Predictions of a model fitted to DFT (not simulated directly)

We ran ML-r2SCAN+rVV10 on Ba7GaGe2Bi6 (space group Amm2) and found that its density is 6.64 g/cm³. When Y3Zn3Hf8 (space group Immm) is calculated with ML-r2SCAN meta-GGA, the minimum reflectance of the dip is 49.3 %. We ran ML-r2SCAN meta-GGA on the (111) surface plane of monoclinic lutetium oxyfluoride and found that its occupied surface-state energy referenced to the valence band top is 0.232 eV. We ran ML-HSE06 hybrid DFT on Cs3GeSe3 (space group C2/m) and found that its birefringence δ is 0.048.